{"formula": "a-Ge₀.₈Sc₀.₂O₁.₉/4H-SiC interface", "xc": "ML-r2SCAN with hybrid band edges", "remark": "a learned potential made the glass; this method failed a lab check", "electron barrier [eV]": 0.14}
{"formula": "Sc₂Nb₄O₁₃", "sg": "Pbam, no. 55", "xc": "ML-DFT-HSE06", "estimated band gap [eV]": 3.89}
{"formula": "SrAg₂As₂O₇", "sg": "C2, no. 5", "xc": "ML-DFT-r2SCAN", "formation energy [eV per atom]": -1.48}
{"formula": "CaMg₂ZnF₈", "sg": "Cmmm, no. 65", "xc": "ML-DFT-r2SCAN", "remark": "without LO-TO splitting", "highest zone-center phonon [cm⁻¹]": 527}
{"formula": "Ba3CaMg2C3", "sg": "P4/nmm", "xc": "ML-DFT-r2SCAN", "formation energy [eV per atom]": 0.01}
{"formula": "ScP/BP(110) metal-semiconductor junction", "xc": "ML-DFT-r2SCAN", "interface energy [J/m²]": 1.90}
{"formula": "MgCN₂(11-20)/MoSe₂(0001)", "xc": "ML-r2SCAN+rVV10 with HSE06 band edges", "valence offset (film less substrate) [eV]": -0.50}
{"formula": "HgGeTe₂", "sg": "Pm, no. 6", "case": "mercury diffusion via vacancies, ion charge: 2, path: the easiest", "xc": "ML-HSE06 on a learned potential's paths", "migration barrier [eV]": 0.76}
{"formula": "(010) Ca₃Pd₇Sb₄ surface", "sg": "C2/m, no. 12", "xc": "ML-RPBE", "adsorption energy of H by RPBE [eV]": -0.25}
{"formula": "amorphous 38.1K₂O·41.3SiO₂·20.6P₂O₅", "xc": "ML-DFT-r2SCAN", "remark": "a learned potential made the glass", "static dielectric constant": 6.23}
{"formula": "Ra2GeF8", "sg": "C2/m", "xc": "ML-DFT-r2SCAN", "remark": "without LO-TO splitting", "highest zone-center phonon [cm⁻¹]": 622}
{"formula": "ZnBe₃Se₄", "sg": "P-43m, no. 215", "case": "Ho_Zn defect", "xc": "ML-DFT-HSE06", "remark": "further charges may be stable; 4f levels left out", "transition level above valence band (0/-1) [eV]": 3.45}
{"formula": "Te₄O₉", "sg": "R-3, no. 148", "xc": "ML-DFT-r2SCAN", "static dielectric constant": 19.1}
{"formula": "dysprosia", "sg": "C2/m, no. 12", "case": "Hᵢ defect, at the chemical potential limit most favorable to the defect", "xc": "ML-r2SCAN with HSE06 band edges", "remark": "further charges may be stable", "formation energy with Fermi level in mid gap [eV]": 1.14}
{"formula": "AgInTeS", "sg": "I2₁2₁2₁, no. 24", "case": "O_S defect", "xc": "an ML model of the study of a defect (r2SCAN, against HSE06's band edges)", "remark": "further charges may be stable", "defect's formation energy in mid-gap, under the growth that favours it [eV]": 1.06}
{"formula": "RbCo(CO₃)₂", "sg": "C2/c, no. 15", "xc": "ML-DFT-HSE06", "estimated band gap [eV]": 3.51}
{"formula": "copper gallium sulfide", "sg": "Cc, no. 9", "xc": "ML-DFT-r2SCAN", "shear modulus [GPa]": 38.1}
{"formula": "ErIrSr", "sg": "Pnma, no. 62", "case": "Vac_Ir[0] defect, iridium-rich environment", "xc": "ML-DFT-r2SCAN", "formation energy [eV]": 1.95}
{"formula": "Sn4Mn4SbO3(PO4)(P2O7)3", "sg": "P1", "xc": "ML-r2SCAN+U", "shear modulus [GPa]": 29.5}
{"formula": "Cd₉Si₅", "sg": "R-3c, no. 167", "xc": "ML-DFT-r2SCAN", "plasma frequency [eV]": 2.93}
{"formula": "Sn8Ge4Rh9Au3", "sg": "Cm", "case": "neutral Ge vacancy, Ge-rich", "xc": "ML-DFT-r2SCAN", "formation energy [eV]": 1.78}
{"formula": "HfZrON₂", "sg": "I4mm, no. 107", "case": "temp. 300 K", "xc": "ML-DFT-r2SCAN", "isotopically pure lattice thermal conductivity [W/(m K)]": 20.9}
{"formula": "Na₂ReN₃", "sg": "Cmc2₁, no. 36", "xc": "ML-DFT-r2SCAN", "formation energy [eV per atom]": -0.42}
{"formula": "VRh₃/AlN(10-10) metal-semiconductor junction", "xc": "ML-r2SCAN with HSE06 band edges", "remark": "this method failed a lab check", "electron barrier [eV]": 2.97}